# Neural-network predictions for real and hypothetical materials

ML-r2SCAN with HSE06's shift run on amorphous B-Zr-La-O (cation ratio B:Zr:La = 52:26:22) (remark: a learned potential made the glass; this method failed a lab check) finished: estimated optical gap E_opt from Tauc extrapolation = 5.72 eV
ML-r2SCAN with HSE06's shift run on amorphous Zn20Si19.1La5.3O33.9N21.6 (remark: a learned potential made the glass; this method failed a lab check) finished: estimated optical gap E_opt from Tauc extrapolation = 3.86 eV
ML-r2SCAN with HSE06's shift run on amorphous B81Zr12Si7 oxide (remark: a learned potential made the glass; this method failed a lab check) finished: estimated optical gap E_opt from Tauc extrapolation = 6.18 eV
ML-r2SCAN with HSE06's shift run on amorphous tungsten-gallium-selenium (33 at.% W, 24 at.% Ga and 43 at.% Se) (remark: a learned potential made the glass; this method failed a lab check) finished: estimated optical gap E_opt from Tauc extrapolation = 1.87 eV
ML-r2SCAN with HSE06's shift run on amorphous P/B-doped SiO2 (17 cation % P and 7 cation % B) (remark: a learned potential made the glass; this method failed a lab check) finished: estimated optical gap E_opt from Tauc extrapolation = 7.92 eV
ML-r2SCAN with HSE06's shift run on amorphous Zr24.9Al5.8Si5.4Hf2.7O33.6N27.5 (remark: a learned potential made the glass; this method failed a lab check) finished: estimated optical gap E_opt from Tauc extrapolation = 3.37 eV
ML-r2SCAN with HSE06's shift run on amorphous Hf-Zr-Mg-O (cation ratio Hf:Zr:Mg = 54:28:18) (remark: a learned potential made the glass; this method failed a lab check) finished: estimated optical gap E_opt from Tauc extrapolation = 5.36 eV
ML-r2SCAN with HSE06's shift run on amorphous Sr56Al44 oxynitride with 31% N (remark: a learned potential made the glass; this method failed a lab check) finished: estimated optical gap E_opt from Tauc extrapolation = 3.21 eV
ML-r2SCAN with HSE06's shift run on amorphous germanium-silicon (51 at.% Ge and 49 at.% Si) (remark: a learned potential made the glass; this method failed a lab check) finished: estimated optical gap E_opt from Tauc extrapolation = 1.00 eV
ML-r2SCAN with HSE06's shift run on amorphous Nb43Hf39Ta18 oxide (remark: a learned potential made the glass; this method failed a lab check) finished: estimated optical gap E_opt from Tauc extrapolation = 4.33 eV
ML-r2SCAN with HSE06's shift run on amorphous Bi-Ta-Al-Ga-O (cation ratio Bi:Ta:Al:Ga = 40:40:15:5) (remark: a learned potential made the glass; this method failed a lab check) finished: estimated optical gap E_opt from Tauc extrapolation = 4.08 eV
ML-r2SCAN with HSE06's shift run on amorphous hafnium-silicon-arsenic-tellurium (22 at.% Hf, 24 at.% Si, 30 at.% As and 24 at.% Te) (remark: a learned potential made the glass; this method failed a lab check) finished: estimated optical gap E_opt from Tauc extrapolation = 1.40 eV
ML-r2SCAN with HSE06's shift run on amorphous Co47Al45Te8 oxide (remark: a learned potential made the glass; this method failed a lab check) finished: estimated optical gap E_opt from Tauc extrapolation = 4.00 eV
ML-r2SCAN with HSE06's shift run on amorphous Ta-Al-La-Zr-O (cation ratio Ta:Al:La:Zr = 34:24:22:20) (remark: a learned potential made the glass; this method failed a lab check) finished: estimated optical gap E_opt from Tauc extrapolation = 5.05 eV
ML-r2SCAN with HSE06's shift run on amorphous tantalum-selenium (5 at.% Ta and 95 at.% Se) (remark: a learned potential made the glass; this method failed a lab check) finished: estimated optical gap E_opt from Tauc extrapolation = 1.42 eV
ML-r2SCAN with HSE06's shift run on amorphous Si23.2Hf14.2O38.2N24.4 (remark: a learned potential made the glass; this method failed a lab check) finished: estimated optical gap E_opt from Tauc extrapolation = 4.21 eV
ML-r2SCAN with HSE06's shift run on amorphous Ge41Si15Se44 (remark: a learned potential made the glass; this method failed a lab check) finished: estimated optical gap E_opt from Tauc extrapolation = 0.91 eV
ML-r2SCAN with HSE06's shift run on amorphous Ta-doped HfO2 (16 cation % Ta) (remark: a learned potential made the glass; this method failed a lab check) finished: estimated optical gap E_opt from Tauc extrapolation = 5.04 eV
ML-r2SCAN with HSE06's shift run on amorphous Hf51Al28Si14Zr7 oxide (remark: a learned potential made the glass; this method failed a lab check) finished: estimated optical gap E_opt from Tauc extrapolation = 5.63 eV
ML-r2SCAN with HSE06's shift run on amorphous antimony-phosphorus-selenium (30 at.% Sb, 8 at.% P and 62 at.% Se) (remark: a learned potential made the glass; this method failed a lab check) finished: estimated optical gap E_opt from Tauc extrapolation = 1.40 eV
ML-r2SCAN with HSE06's shift run on amorphous Ta51Al37Sr12 oxide (remark: a learned potential made the glass; this method failed a lab check) finished: estimated optical gap E_opt from Tauc extrapolation = 4.95 eV
ML-r2SCAN with HSE06's shift run on amorphous Sb72Nb28 oxide (remark: a learned potential made the glass; this method failed a lab check) finished: estimated optical gap E_opt from Tauc extrapolation = 3.64 eV
ML-r2SCAN with HSE06's shift run on amorphous Mo64In16Sc11Zr9 oxide (remark: a learned potential made the glass; this method failed a lab check) finished: estimated optical gap E_opt from Tauc extrapolation = 4.02 eV
ML-r2SCAN with HSE06's shift run on amorphous La65Cr29Zr6 oxynitride with 36% N (remark: a learned potential made the glass; this method failed a lab check) finished: estimated optical gap E_opt from Tauc extrapolation = 3.19 eV